Estimated by a model fitted to DFT

## baddeleyite-type HfO2, Ca_{Hf}–P_{Hf}
ML-HSE06 hybrid DFT results
binding energy of the complex for Fermi level at the conduction band minimum (> 0 is attractive): -0.79 eV

## 4H-SiC (space group P63mc), interstitial Be next to interstitial O
ML-estimated HSE06 hybrid DFT results
remark: shallow levels aren't counted
(2−/0) charge transition level above the VBM: 3.11 eV

## 2H-MoS2 (space group P6_3/mmc, hexagonal), Li_{Mo}–W_{Mo}
ML-HSE06 hybrid DFT results
binding energy of the complex for Fermi level in the middle of the gap (> 0 is attractive): 0.04 eV

## monoclinic Ga2O3, Mg_{Ga}–F_{i}
ML-predicted HSE06 hybrid DFT results
binding energy of the complex for Mg_{Ga}× + F_{i}• → (Mg_{Ga}–F_{i})• (> 0 is attractive): 0.86 eV

## zinc-blende SZn, migration of the fluorine interstitial, 1+ charge state
ML-estimated r2SCAN meta-GGA results
migration barrier: 1.38 eV

## diamond cubic Si (space group Fd-3m, cubic), P_{Si}–Si_{i}
ML-HSE06 hybrid DFT results
remark: shallow levels aren't counted
(−/0) charge transition level above the VBM: 0.83 eV

## cassiterite (O2Sn), As_{Sn}–B_{Sn}
ML-predicted HSE06 hybrid DFT results
remark: shallow levels aren't counted
(0/+) charge transition level above the VBM: 0.72 eV

## wurtzite AlN, Zr_{Al}–K_{i}
estimated HSE06 hybrid DFT results
remark: shallow levels aren't counted
(0/+) charge transition level above the VBM: 4.45 eV

## wurtzite GaN, migration of the zirconium interstitial, neutral charge state
surrogate r2SCAN meta-GGA results
migration barrier: 1.56 eV

## wurtzite OZn, migration of the nitrogen interstitial, 1- charge state
surrogate r2SCAN meta-GGA results
migration barrier: 1.57 eV

## diamond-cubic Ge, Si_{Ge}–Cl_{i}
ML-estimated HSE06 hybrid DFT results
binding energy of the complex for Si_{Ge}× + Cl_{i}• → (Si_{Ge}–Cl_{i})• (> 0 is attractive): 0.28 eV

## alpha-quartz O2Si, C_{Si}–Te_{O}
surrogate HSE06 hybrid DFT results
binding energy of the complex for C_{Si}′′ + Te_{O}× → (C_{Si}–Te_{O})′′ (> 0 is attractive): 2.9 eV